Machine-learning estimates, not calculations

Crystal	Functional	Remark	Ideal work of separation [J/m²]
PaAs$_2$(001)/SrNbO$_3$(101)	surrogate r2SCAN+rVV10	-	1.79
NiSi(001)/ZrS(001)	surrogate r2SCAN+rVV10	-	1.19
HoRh(111)/monoclinic MoO$_2$(10$\bar{1}$)	surrogate r2SCAN+rVV10	-	2.4
Al$_2$O$_3$(01$\bar{1}$2) (corundum type) covered by Zr(0001)	surrogate r2SCAN+rVV10	this method failed a lab check: a work of adhesion's change between two substrates	2.15
aluminium diboride-type ScB$_2$(10$\bar{1}$1) covered by Sr(001)	surrogate r2SCAN+rVV10	this method has passed no lab check, and failed one on pairs that react	1.62
NbIr(100)/CuGaSe$_2$(110)	surrogate r2SCAN+rVV10	this method failed a lab check: work of separation	2.67
BaCu$_2$O$_2$(100)/KAgO(101)	surrogate r2SCAN+rVV10	-	0.88
TaAs$_2$(10$\bar{1}$)/Ag(100)	surrogate r2SCAN+rVV10	-	1.55
CrB(010)/Ba$_3$SiO$_5$(001)	surrogate r2SCAN+rVV10	this method failed a lab check: work of separation	1.18
ScAl$_3$(100)/Nb$_3$Sn(100)	surrogate r2SCAN+rVV10	-	3.63
TiW(111) [bcc (111)]/ZrW$_2$(100)	surrogate r2SCAN+rVV10	-	5.2
Ta$_4$N$_5$(100)/BaAgP(10$\bar{1}$0)	surrogate r2SCAN+rVV10	this method failed a lab check: work of separation	1.02
RuAl(110)/FeSe$_2$(010)	surrogate r2SCAN+rVV10	this method failed a lab check: work of separation	2.06
CuTe(001)/BeTe(100)	surrogate r2SCAN+rVV10	this method failed a lab check: work of separation	0.32
Nb$_3$Si(100)/Cs$_2$SnCl$_6$(100)	surrogate r2SCAN+rVV10	this method failed a lab check: work of separation	0.91
Pd$_4$Se(001)/ThGe(100)	surrogate r2SCAN+rVV10	-	3.33